Machine-learned estimates follow: all values approximate what the named method would give, and none is a calculation or measurement. Some random noise has been added.

The estimated HSE06 result for the defect-defect binding energy of O occupying one Se site paired with the Pt-on-Mo substitution at nearest-neighbour distance in monolayer MoSe2 (remark: all defects neutral) is 0.23 eV.
The estimated HSE06 prediction for the defect-pair binding energy (all species neutral, positive for attraction) of interstitial N with a vacant S site as its nearest neighbour in bulk 2H-MoS2 is 4.01 eV.
Going by estimated HSE06, the pair stabilization energy (energy saved by combining two neutral defects into a neutral complex) for an empty Zn lattice site in the first coordination shell of substitutional B on the Zn site in zinc-blende ZnS should be 3.2 eV.
For reference, the estimated HSE06 binding energy (energy released when two neutral defects form a neutral pair) for a defect pair in θ-Al2O3 with the Y-on-Al substitution next to one Hf atom in an interstitial position is about -0.22 eV.
In the case of the P_Ga substitutional defect as a nearest neighbour of a single Ge atom replacing Ga in Ga2O3, the neutral complex binding energy from estimated HSE06 is -0.1 eV.
For an extra S atom on the monolayer paired with an adsorbed Co atom at nearest-neighbour distance in monolayer WS2, we find the estimated HSE06 binding energy (neutral pair relative to its separate neutral parts, positive if bound) to be 2.74 eV.
For Pd at an interstitial site in the first coordination shell of La at a site normally held by Si in zircon, ZrSiO4 (remark: all defects neutral), the estimated HSE06 pairwise binding energy is 6.0 eV.
Result for the Ru-on-Ti substitution in the first coordination shell of substitutional Pd on the Ti site in tetragonal SrTiO3 (remark: all defects neutral), estimated HSE06 level, defect-defect binding energy: about 0.51 eV.
Method: estimated HSE06; property: pair binding energy (energy of the isolated neutral defects minus that of the neutral pair); structure: an interstitial Li atom as a nearest neighbour of one Mo atom in an interstitial position in θ-Al2O3; value: 0.8 eV.
Estimated HSE06 binding energy (neutral pair relative to its separate neutral parts, positive if bound) for substitutional Bi on the As site in the first coordination shell of an extra Ta atom between lattice sites in In0.5Ga0.5As, with In and Ga in alternate (001) planes (the real alloy is mostly random): 0.2 eV.
For reference, the estimated HSE06 neutral binding energy (referenced to the two isolated neutral defects, positive if pairing is favoured) for the first-neighbour pair formed by a single Al interstitial and the Sb_O substitutional defect in orthorhombic Si2N2O is 4.5 eV.
The estimated HSE06 binding energy (cost of moving the two defects far apart, all species neutral) for the nearest-neighbour configuration of interstitial Pt and Pt at an interstitial site in Al2O3 (C2/m) is 1.4 eV.
System: the first-neighbour pair formed by vanadium at an interstitial site and one Fe atom in an interstitial position in Sc2O3 (Ia-3) (remark: all defects neutral); functional: estimated HSE06; pair binding energy: about -0.1 eV.
Our estimated HSE06 estimate of the pair binding strength (energy by which the neutral pair lies below its separate neutral constituents) for the first-neighbour pair formed by the Nb_Zn substitutional defect and an interstitial Ti atom in ZnTe is 1.73 eV.
Note that the estimated HSE06 neutral-state binding energy for θ-Al2O3 containing a single C atom replacing Al and N occupying one O site as nearest neighbours is 5.2 eV.
The estimated HSE06 prediction for the pair binding energy (neutral charge states, negative if unbound) of a single Hf atom replacing Si with interstitial Zn as its nearest neighbour in 4H-SiC is about 0.6 eV.
